Predictions of a model fitted to DFT for real and hypothetical materials

* Rb4ZnAs2 (rubidium zinc arsenide) [#166], rubidium on the zinc site (Rb_{Zn}): ML-DD-RSH-CAM (remark: further charges may be stable) acceptor level (0/1-) above Ev 1.96 eV
* BaMoO4 (barium molybdenum oxide) [#88], interstitial hydrogen (H_{i}): ML-DFT-HSE06 (remark: further charges may be stable) acceptor level (0/1-) above Ev 4.84 eV
* GeSi2As3 [#12], silicon vacancy (V_{Si}): ML-DFT-HSE06 (remark: further charges may be stable) acceptor level (0/1-) above Ev 0.64 eV
* Na2Hf7N10 (sodium hafnium nitride) [#1], nitrogen self-interstitial (N_{i}): ML-r2SCAN with HSE06 band edges (remark: further charges may be stable) acceptor level (0/1-) above Ev 1.27 eV
* Lu2MgTaO5N [P21], O vacancy: ML-DFT-HSE06 (remark: further charges may be stable) acceptor level (0/1-) above Ev 4.47 eV
* Na6As4S9 [#1], sulfur on the arsenic site (S_{As}): ML-r2SCAN with HSE06 band edges (remark: further charges may be stable) acceptor level (0/1-) above Ev 1.08 eV
* Sr12Ca6H3Br2N9Cl4 [#2], nitrogen vacancy (V_{N}): ML-r2SCAN with HSE06 band edges (remark: further charges may be stable) acceptor level (0/1-) above Ev 3.15 eV
* Ga7AlSb8 [F-43m], Sn on Ga's site: ML-DFT-HSE06 (remark: further charges may be stable) acceptor level (0/1-) above Ev 1.12 eV
* Ga2S3 (gallium sulfide) [#169], substitutional fluorine impurity at the sulfur site (F_{S}): ML-DFT-HSE06 (remark: further charges may be stable) acceptor level (0/1-) above Ev 2.04 eV
* Ga2GeTe [#122], substitutional nitrogen impurity at the tellurium site (N_{Te}): ML-DFT-HSE06 (remark: further charges may be stable) acceptor level (0/1-) above Ev 0.00 eV
* Cs3RhH6 [Fm-3m], Rh vacancy: ML-r2SCAN with HSE06 band edges (remark: further charges may be stable) acceptor level (0/1-) above Ev 3.31 eV
* SiOI2 [Pna21], Te on I's site: ML-DD-RSH-CAM (remark: further charges may be stable) acceptor level (0/1-) above Ev 3.06 eV